# Predictions of a model fitted to DFT for known or invented materials

[ML-r2SCAN meta-GGA] Zr-Pt-Ru compound Zr8Pt3Ru (P4/mmm): bulk modulus = 148 GPa
[ML-r2SCAN meta-GGA] Cu7P6Pt3Au2C (Pm): bulk modulus = 141 GPa
[ML-r2SCAN+rVV10] In3P2 (Cm): bulk modulus = 53 GPa
[ML-r2SCAN+rVV10] Fr9Hg6Br14Cl7 (P6_3cm): bulk modulus = 15 GPa
[ML-r2SCAN+D4] CeHSe (P63/mmc): bulk modulus = 73 GPa
[ML-r2SCAN+U] titanium cobalt ruthenium oxide Ti6Co2Ru7O22 (Amm2): bulk modulus = 222 GPa
[ML-GGA-PBEsol] Mn-Rh-Pb compound Mn2RhPb (I-4m2): bulk modulus = 132 GPa
[ML-r2SCAN meta-GGA] Ti4ZrP2S (P-6m2): bulk modulus = 151 GPa
[ML-r2SCAN meta-GGA] Ba-Pd-Ga compound Ba2Pd2Ga (Fdd2): bulk modulus = 45 GPa
[ML-r2SCAN meta-GGA] Ca3BeB8O16 (P6_3mc): bulk modulus = 152 GPa
[ML-r2SCAN meta-GGA] calcium thorium platinum carbide Ca2ThPtC2 (R-3m): bulk modulus = 67 GPa
[ML-r2SCAN meta-GGA] Tb-Zn-Ga compound Tb2Zn2Ga3 (Cmcm): bulk modulus = 85 GPa
[ML-r2SCAN+rVV10] TlIn7Te8Se3S (P-1): bulk modulus = 19 GPa
[ML-r2SCAN meta-GGA] scandium ruthenium phosphide Sc2Ru3P4 (C2/c): bulk modulus = 173 GPa
[ML-r2SCAN meta-GGA] Sc-Ti-Co-In compound Sc2Ti2Co2In5 (Pbam): bulk modulus = 92 GPa
[ML-r2SCAN meta-GGA] La2P3Ga (R-3m): bulk modulus = 72 GPa